Crystal  Space group  Case  Method  Remark  Result
Zr2GeN2  #166  (01-15) surface plane  an ML model of the study of adsorption in HSE06 (starting from r2SCAN's structures)  -  adsorption energy of H by HSE06 -0.53 eV
Ca2Ag6Ga3  P-62m  -  ML-r2SCAN  -  plasma frequency 4.50 eV
Be2VN3  #36  native vanadium interstitial, in the growth limit that most favours this defect  ML-r2SCAN with HSE06 band edges  further charges may be stable  formation energy with Fermi level in mid gap 2.33 eV
SrCoGa  P4/nmm  neutral Co vacancy, Co-rich  ML-r2SCAN  -  formation energy 0.54 eV
Ni2ZnGe3  C2221  -  ML-r2SCAN  -  plasma frequency 4.53 eV
Ca2CrBS5  #36  -  ML-r2SCAN  -  electron effective mass 1.29 m_e
RbHfO(AsO4)  #15  -  ML-r2SCAN  -  electron effective mass 0.52 m_e
Sr6LiHfPtIO14  #163  interstitial H atom (H_i)  ML-HSE06  further charges may be stable  transition level above valence band (0/-1) 2.67 eV
La0.5Y0.5Sc0.75Lu0.25O3–lead zirconate heterointerface, (001) orientation, at the in-plane lattice constant of PrAlO3  -  -  an ML model of a dielectric-dependent hybrid with spin–orbit coupling  this method failed a lab check  hole barrier from the first layer into the second -0.57 eV
Gd2RuB6  Pbam  -  ML-r2SCAN  -  predicted band gap 0.00 eV
SrPd2Al8  #12  -  ML-r2SCAN  -  plasma frequency 4.40 eV
a-(In2O3)0.299(GeO2)0.455(ZrO2)0.247  -  -  ML-r2SCAN+rVV10  a learned potential made the glass  Young's modulus 100 GPa
Na2Cd5O5  #12  (1 0 2) surface plane  ML-r2SCAN  -  surface energy 0.62 J/m2
CsRbAu2S2  #11  -  ML-HSE06  -  predicted band gap 2.94 eV
AgTaxNb1−xO3 (x = 0.75)–lead metastannate heterointerface, (001) orientation, at the in-plane lattice constant of KTaO3  -  -  an ML model of a dielectric-dependent hybrid with spin–orbit coupling  this method failed a lab check  hole barrier from the first layer into the second 0.12 eV
KC6HO4Br2·2H2O  #14  -  ML-r2SCAN+rVV10  -  hole mass 3.4 m_e
Cs17VCo7Cl35  #62  -  ML-r2SCAN+U+rVV10 and HSE06  -  static dielectric constant 5.83
CuMn2WN4  I-4  (112) surface  ML-r2SCAN  -  surface energy 1.47 J/m2
Ca7PtGe16O40  #6  -  ML-r2SCAN  -  hole mass 9.9 m_e
SrxPb1−xSnO3 (x = 0.5)–BiLuxGa1−xO3 (x = 0.5) heterointerface, (001) orientation, at the in-plane lattice constant of SrTiO3  -  -  an ML model of a dielectric-dependent hybrid with spin–orbit coupling  this method failed a lab check  hole barrier from the first layer into the second -0.31 eV
diamond-type carbon(001) with a palladium(111) overlayer  -  -  ML-r2SCAN+rVV10  this method failed a lab check  work of separation 3.64 J/m²
FeNi3(110) deposited on BaMg2As2(0001)  -  -  ML-r2SCAN+rVV10 with HSE06 band edges  this method failed a lab check  electron barrier 0.41 eV
KTl4B11Se21S2  #42  -  ML-r2SCAN  -  formation energy -0.36 eV/atom
a-Ge38Si8Sb11Te10Se33 (at.%)  -  -  ML-r2SCAN+D3  a learned potential made the glass  predicted gap without tail states 1.24 eV